Surrogate-model predictions for known or invented materials:

Crystal	Space group	Method	Ideal PCE at 0.5 μm absorber thickness (direct transitions only) [%]
S8H4F4Sb2O4	C2/c	ML-r²SCAN+rVV10 shifted to the HSE06 gap	12.5
Fe5Co15I24F36	P-1	ML-r²SCAN+U shifted to the HSE06 gap	23.1